{"compound": "Ni3C2As", "space_group": "P63/mmc", "method": "ML-r2SCAN", "smallest eigenvalue of the unscreened plasma frequency tensor [eV]": 3.33}